Estimated by a model fitted to DFT

compound; method; remark; result
P63mc CdS(10-10) on P-62m CaAgP(10-10); ML-predicted r2SCAN+rVV10; -; interface separation energy 1.47 J/m^2
Fm-3m Cu(111) on P63/mmc SrCuAs(10-12); ML-predicted r2SCAN+rVV10; this method failed a lab check: work of separation; interface separation energy 1.78 J/m^2
cubic Pd(100) on hexagonal NbGe2(10-11); ML-predicted r2SCAN+rVV10; -; interface separation energy 3.87 J/m^2
ilmenite-type ZnTiO3(0001)–Sc(0001) interface; ML-predicted r2SCAN+rVV10; this method failed a lab check: a work of adhesion's change between two substrates; work of interfacial separation per unit area 3.6 J/m^2
TiSi2(010) [Fddd] on tetragonal NbP(001); ML-predicted r2SCAN+rVV10; -; interface separation energy 4.01 J/m^2
tetragonal In(110) on hexagonal TaB2(10-11); ML-predicted r2SCAN+rVV10; -; interface separation energy 1.52 J/m^2
hexagonal Ti2GaN(0001) on hexagonal Ti(0001); ML-predicted r2SCAN+rVV10; -; interface separation energy 4.96 J/m^2
orthorhombic Cu2SnTe3(121) on orthorhombic ScAlN2(100) [wurtzite (11-20)]; ML-predicted r2SCAN+rVV10; this method failed a lab check: work of separation; interface separation energy 1.15 J/m^2